Surrogate-model predictions

Compound & Method & Remark & Ideal work of separation (W$_{sep}$) [J m-2] \\
\hline
Pnma PtSi(011)/P6$_{3}$/mmc Hf$_{2}$S(10-10) junction & surrogate r²SCAN+rVV10 & - & 2.6 \\
I4/mcm CuAl$_{2}$(110)/P4/nmm ZrSiSe(001) junction & surrogate r²SCAN+rVV10 & - & 0.64 \\
Pm-3m NiAl(110)/Fd-3m ZrW$_{2}$(110) junction & surrogate r²SCAN+rVV10 & - & 3.89 \\
P6$_{4}$22 TaSi$_{2}$(0001)/P-3m1 PtS$_{2}$(0001) junction & surrogate r²SCAN+rVV10 & this method failed a lab check: work of separation & 1.14 \\
Pm-3m LuMg(111)/Fd-3m C(111) junction & surrogate r²SCAN+rVV10 & this method failed a lab check: work of separation & 4.74 \\
P4/nmm TaMoN(001)/F-43m TbNiSb(100) junction & surrogate r²SCAN+rVV10 & this method failed a lab check: work of separation & 1.85 \\
Pnma PtSi(100) on Pm-3m SrMg(110) & surrogate r²SCAN+rVV10 & - & 2.59 \\
Cmcm ZrSi(111)/Cmcm V$_{2}$B$_{3}$(010) junction & surrogate r²SCAN+rVV10 & - & 3.54 \\
I4/mcm Hf2Si(101) on Fm-3m NaBr(100) & surrogate r²SCAN+rVV10 & this method failed a lab check: work of separation & 0.69 \\
P4/mmm NbIr(100)/Fm-3m RbF(100) junction & surrogate r²SCAN+rVV10 & this method failed a lab check: work of separation & 0.77 \\
C2/m Al$_{2}$O$_{3}$(100)/Pm-3m RbAu(100) junction & surrogate r²SCAN+rVV10 & - & 0.44 \\
Pm-3m Mg$_{3}$NF$_{3}$(100)/P6$_{3}$/mmc LaSeF(10-10) junction & surrogate r²SCAN+rVV10 & - & 0.68 \\
Im-3m Na(100) on Fm-3m MgO(100) & surrogate r²SCAN+rVV10 & this method failed a lab check: work of separation & 0.23 \\
Fm-3m HfB$_{12}$(111)/R-3c Ga$_{2}$O$_{3}$(0001) junction & surrogate r²SCAN+rVV10 & this method failed a lab check: work of separation & 2.08 \\
Cmc2$_{1}$ MoP$_{2}$(010)/P4$_{2}$/mnm CrO$_{2}$(110) junction & surrogate r²SCAN+rVV10 & - & 1.34 \\
Cmce P(010)/Pnma YScO$_{3}$(001) junction & surrogate r²SCAN+rVV10 & - & 0.5 \\